Estimates from a network trained on simulations for possibly hypothetical materials

When amorphous Si57Ca29Co10Ta4 oxynitride with 46% N is calculated with ML-r2SCAN with HSE06's shift (remark: a learned potential made the glass; this method failed a lab check), the estimated Tauc band gap is 3.98 eV. We ran ML-r2SCAN with HSE06's shift on amorphous Si40La24Hf21Zr15 oxide (remark: a learned potential made the glass; this method failed a lab check) and found that its estimated Tauc band gap is 5.79 eV. We ran ML-r2SCAN with HSE06's shift on amorphous tungsten-antimony-tellurium (6 at.% W, 22 at.% Sb and 72 at.% Te) (remark: a learned potential made the glass; this method failed a lab check) and found that its estimated Tauc band gap is 0.60 eV. When amorphous Sb50P46Al4 oxide is calculated with ML-r2SCAN with HSE06's shift (remark: a learned potential made the glass; this method failed a lab check), the estimated Tauc band gap is 3.89 eV. When amorphous Sr-Y-Ti-La-O (cation ratio Sr:Y:Ti:La = 60:24:11:5) is calculated with ML-r2SCAN with HSE06's shift (remark: a learned potential made the glass; this method failed a lab check), the estimated Tauc band gap is 4.43 eV. We ran ML-r2SCAN with HSE06's shift on amorphous Al-Ge-Ti-O (cation ratio Al:Ge:Ti = 64:19:17) (remark: a learned potential made the glass; this method failed a lab check) and found that its estimated Tauc band gap is 4.45 eV. We ran ML-r2SCAN with HSE06's shift on amorphous germanium-selenium-sulfur (21 at.% Ge, 69 at.% Se and 10 at.% S) (remark: a learned potential made the glass; this method failed a lab check) and found that its estimated Tauc band gap is 1.81 eV. We ran ML-r2SCAN with HSE06's shift on amorphous indium-silicon-arsenic-selenium (22 at.% In, 3 at.% Si, 38 at.% As and 37 at.% Se) (remark: a learned potential made the glass; this method failed a lab check) and found that its estimated Tauc band gap is 1.08 eV. We ran ML-r2SCAN with HSE06's shift on amorphous Al-B-Ti-Si-O (cation ratio Al:B:Ti:Si = 36:31:23:10) (remark: a learned potential made the glass; this method failed a lab check) and found that its estimated Tauc band gap is 4.41 eV. When amorphous Ta-Zr-Hf-Nb-O (cation ratio Ta:Zr:Hf:Nb = 47:24:24:5) is calculated with ML-r2SCAN with HSE06's shift (remark: a learned potential made the glass; this method failed a lab check), the estimated Tauc band gap is 4.68 eV. We ran ML-r2SCAN with HSE06's shift on amorphous Hf74Al26 oxynitride with 42% N (remark: a learned potential made the glass; this method failed a lab check) and found that its estimated Tauc band gap is 3.55 eV. We ran ML-r2SCAN with HSE06's shift on amorphous germanium-phosphorus-tellurium-sulfur (17 at.% Ge, 11 at.% P, 69 at.% Te and 3 at.% S) (remark: a learned potential made the glass; this method failed a lab check) and found that its estimated Tauc band gap is 0.58 eV. When amorphous Si52Hf48 oxide is calculated with ML-r2SCAN with HSE06's shift (remark: a learned potential made the glass; this method failed a lab check), the estimated Tauc band gap is 6.02 eV. We ran ML-r2SCAN with HSE06's shift on amorphous Si39Zr2.5O9.4N49.1 (remark: a learned potential made the glass; this method failed a lab check) and found that its estimated Tauc band gap is 3.71 eV. When amorphous Ge-doped Al2O3 (15 cation % Ge) is calculated with ML-r2SCAN with HSE06's shift (remark: a learned potential made the glass; this method failed a lab check), the estimated Tauc band gap is 4.91 eV. We ran ML-r2SCAN with HSE06's shift on amorphous Y-B-Si-Ti-O (cation ratio Y:B:Si:Ti = 60:26:9:5) (remark: a learned potential made the glass; this method failed a lab check) and found that its estimated Tauc band gap is 4.75 eV. When amorphous gallium-antimony-selenium (17 at.% Ga, 24 at.% Sb and 59 at.% Se) is calculated with ML-r2SCAN with HSE06's shift (remark: a learned potential made the glass; this method failed a lab check), the estimated Tauc band gap is 1.43 eV. We ran ML-r2SCAN with HSE06's shift on a-Si0.86B0.14O1.153N0.518 (remark: a learned potential made the glass; this method failed a lab check) and found that its estimated Tauc band gap is 5.45 eV. We ran ML-r2SCAN with HSE06's shift on amorphous B29.1Al10Y4.3O39.6N17 (remark: a learned potential made the glass; this method failed a lab check) and found that its estimated Tauc band gap is 5.11 eV. When amorphous Ge53Te47 is calculated with ML-r2SCAN with HSE06's shift (remark: a learned potential made the glass; this method failed a lab check), the estimated Tauc band gap is 0.34 eV. We ran ML-r2SCAN with HSE06's shift on amorphous Si21.2Mg9.2Y7.2Al2.4O48N12 (remark: a learned potential made the glass; this method failed a lab check) and found that its estimated Tauc band gap is 5.26 eV. When amorphous Ga60Hf40 oxide is calculated with ML-r2SCAN with HSE06's shift (remark: a learned potential made the glass; this method failed a lab check), the estimated Tauc band gap is 4.51 eV. When amorphous Si74Ir22Ca4 oxynitride with 83% N is calculated with ML-r2SCAN with HSE06's shift (remark: a learned potential made the glass; this method failed a lab check), the estimated Tauc band gap is 3.59 eV. We ran ML-r2SCAN with HSE06's shift on amorphous Hf68La21Sr11 oxide (remark: a learned potential made the glass; this method failed a lab check) and found that its estimated Tauc band gap is 5.51 eV. We ran ML-r2SCAN with HSE06's shift on amorphous In-Al-Ge-Zn-O (cation ratio In:Al:Ge:Zn = 45:44:7:4) (remark: a learned potential made the glass; this method failed a lab check) and found that its estimated Tauc band gap is 3.08 eV. When amorphous La-Zr-In-O (cation ratio La:Zr:In = 61:31:8) is calculated with ML-r2SCAN with HSE06's shift (remark: a learned potential made the glass; this method failed a lab check), the estimated Tauc band gap is 4.98 eV. We ran ML-r2SCAN with HSE06's shift on amorphous magnesium-germanium-selenium-sulfur (51 at.% Mg, 13 at.% Ge, 21 at.% Se and 15 at.% S) (remark: a learned potential made the glass; this method failed a lab check) and found that its estimated Tauc band gap is 2.10 eV. When amorphous Ti-Hf-Ta-Al-O (cation ratio Ti:Hf:Ta:Al = 32:29:23:16) is calculated with ML-r2SCAN with HSE06's shift (remark: a learned potential made the glass; this method failed a lab check), the estimated Tauc band gap is 4.34 eV. When amorphous Cu72Ge28 oxide is calculated with ML-r2SCAN with HSE06's shift (remark: a learned potential made the glass; this method failed a lab check), the estimated Tauc band gap is 3.37 eV. We ran ML-r2SCAN with HSE06's shift on amorphous germanium-arsenic-sulfur (12 at.% Ge, 39 at.% As and 49 at.% S) (remark: a learned potential made the glass; this method failed a lab check) and found that its estimated Tauc band gap is 1.79 eV. When amorphous Si56Y33B11 oxynitride with 22% N is calculated with ML-r2SCAN with HSE06's shift (remark: a learned potential made the glass; this method failed a lab check), the estimated Tauc band gap is 5.14 eV. We ran ML-r2SCAN with HSE06's shift on amorphous Zr55Hf32Si13 oxide (remark: a learned potential made the glass; this method failed a lab check) and found that its estimated Tauc band gap is 5.27 eV.